Estimated by a model fitted to DFT

Q: What does estimated r²SCAN+rVV10 give for hexagonal CuS (0001) deposited on orthorhombic Ni<sub>2</sub>Si (001)?
A: The work of separation (WoS) is 2.1 J m⁻².

Task: estimate the estimated r²SCAN+rVV10 result for Ir(001) on YB2(10−11) (aluminium diboride structure) (remark: this method has passed no lab check, and failed one on pairs that react).
Answer: interfacial cleavage energy 4.5 J m⁻²

Q: What does estimated r²SCAN+rVV10 give for trigonal Ti<sub>2</sub>O (10-10) deposited on B1 ThSe (100)?
A: The work of separation (WoS) is 2.4 J m⁻².

Q: What does estimated r²SCAN+rVV10 give for hexagonal YSi<sub>2</sub> (11-20) deposited on rhombohedral Bi<sub>2</sub>Se<sub>3</sub> (0001) (remark: this method failed a lab check: work of separation)?
A: The work of separation (WoS) is 0.6 J m⁻².

Q: What does estimated r²SCAN+rVV10 give for tetragonal Mo<sub>2</sub>N (001) deposited on tetragonal SrGa<sub>4</sub> (112)?
A: The work of separation (WoS) is 2.7 J m⁻².

Q: What does estimated r²SCAN+rVV10 give for Fd-3m YRh2(111) on P21/m ZrS3(001) (remark: this method failed a lab check: work of separation)?
A: The work of separation (WoS) is 2.1 J m⁻².

Task: estimate the estimated r²SCAN+rVV10 result for MgCu2-type HfMo<sub>2</sub> (100) deposited on L12 TmIn<sub>3</sub> (100).
Answer: work of separation (WoS) 3.2 J m⁻²

Task: estimate the estimated r²SCAN+rVV10 result for CaCu5-type YCo<sub>5</sub> (11-21) deposited on hexagonal Tb (0001).
Answer: work of separation (WoS) 3.7 J m⁻²

Task: estimate the estimated r²SCAN+rVV10 result for hexagonal InGaO<sub>3</sub> (10-12) deposited on cubic CdF<sub>2</sub> (111).
Answer: work of separation (WoS) 1.3 J m⁻²

Task: estimate the estimated r²SCAN+rVV10 result for CuPd(110) on NaF(110) (rock salt structure) (remark: this method failed a lab check: a work of adhesion's change between two substrates).
Answer: interfacial cleavage energy 0.7 J m⁻²

Task: estimate the estimated r²SCAN+rVV10 result for cubic SrHg (100) deposited on tetragonal Ni<sub>3</sub>P (110).
Answer: work of separation (WoS) 2.2 J m⁻²

Task: estimate the estimated r²SCAN+rVV10 result for cubic AlAs (110) deposited on tetragonal Ga<sub>2</sub>AsP (112) [zincblende (110)].
Answer: work of separation (WoS) 2 J m⁻²

Task: estimate the estimated r²SCAN+rVV10 result for rhombohedral LaCuO<sub>2</sub> (11-20) deposited on tetragonal Bi<sub>2</sub>O<sub>2</sub>Se (112).
Answer: work of separation (WoS) 0.8 J m⁻²

Q: What does estimated r²SCAN+rVV10 give for tetragonal SnO (001) deposited on cubic AgBr (100)?
A: The work of separation (WoS) is 0.5 J m⁻².

Q: What does estimated r²SCAN+rVV10 give for tetragonal Ir<sub>3</sub>Si (110) deposited on γ-Ni (100)?
A: The work of separation (WoS) is 5.2 J m⁻².

Task: estimate the estimated r²SCAN+rVV10 result for Fddd TiGe2(010) on Pm-3m YPt3(111).
Answer: work of separation (WoS) 3 J m⁻²

Task: estimate the estimated r²SCAN+rVV10 result for Fm-3m Cu(100) on P21/c Ba2TiO4(10-1) (remark: this method failed a lab check: work of separation).
Answer: work of separation (WoS) 1.1 J m⁻²

Task: estimate the estimated r²SCAN+rVV10 result for hexagonal Zr<sub>5</sub>Ge<sub>3</sub> (0001) deposited on scheelite-type SrZnF<sub>4</sub> (112) (remark: this method failed a lab check: work of separation).
Answer: work of separation (WoS) 1.7 J m⁻²

Task: estimate the estimated r²SCAN+rVV10 result for hexagonal Ru (0001) deposited on cubic LaPb<sub>3</sub> (100).
Answer: work of separation (WoS) 2.8 J m⁻²

Q: What does estimated r²SCAN+rVV10 give for P63/mmc Mg(0001) on I-42d CuAlSe2(101) (remark: this method failed a lab check: work of separation)?
A: The work of separation (WoS) is 0.8 J m⁻².

Task: estimate the estimated r²SCAN+rVV10 result for P63/mmc Ti3AlC2(0001) on I41/amd NbBO4(100) (remark: this method failed a lab check: work of separation).
Answer: work of separation (WoS) 3.6 J m⁻²

Task: estimate the estimated r²SCAN+rVV10 result for body-centered cubic K (111) deposited on hexagonal AuSn (0001).
Answer: work of separation (WoS) 1.4 J m⁻²

Q: What does estimated r²SCAN+rVV10 give for hexagonal SrAg<sub>5</sub> (11-21) deposited on tetragonal Pd<sub>4</sub>S (100)?
A: The work of separation (WoS) is 2.8 J m⁻².

Task: estimate the estimated r²SCAN+rVV10 result for face-centered cubic Pd (100) deposited on cubic Co<sub>3</sub>O<sub>4</sub> (110) (remark: this method failed a lab check: work of separation).
Answer: work of separation (WoS) 2.1 J m⁻²

Task: estimate the estimated r²SCAN+rVV10 result for orthorhombic ThSe<sub>2</sub> (101) deposited on cubic CdSe (110).
Answer: work of separation (WoS) 0.5 J m⁻²

Task: estimate the estimated r²SCAN+rVV10 result for I4/mcm Mo2B(001) on R-3c LaAlO3(01-12) (remark: this method failed a lab check: work of separation).
Answer: work of separation (WoS) 2.1 J m⁻²

Task: estimate the estimated r²SCAN+rVV10 result for orthorhombic ScSi (001) deposited on CsCl-type TbMg (100).
Answer: work of separation (WoS) 2.3 J m⁻²

Q: What does estimated r²SCAN+rVV10 give for I41/amd WB(112) on P63/mmc WS2(0001) (remark: this method failed a lab check: work of separation)?
A: The work of separation (WoS) is 0.5 J m⁻².

Task: estimate the estimated r²SCAN+rVV10 result for CrSi2-type NbGe<sub>2</sub> (0001) deposited on rhombohedral AlF<sub>3</sub> (10-11) (remark: this method failed a lab check: work of separation).
Answer: work of separation (WoS) 1 J m⁻²

Q: What does estimated r²SCAN+rVV10 give for cubic PrB<sub>6</sub> (111) deposited on rhombohedral MoB<sub>2</sub> (10-14)?
A: The work of separation (WoS) is 2.3 J m⁻².

Q: What does estimated r²SCAN+rVV10 give for monoclinic CuAl (10-1) deposited on hexagonal Ru (0001)?
A: The work of separation (WoS) is 4 J m⁻².

Q: What does estimated r²SCAN+rVV10 give for Cd(0001) on CeO2(111) (fluorite structure) (remark: this method failed a lab check: a work of adhesion's change between two substrates)?
A: The interfacial cleavage energy is 0.8 J m⁻².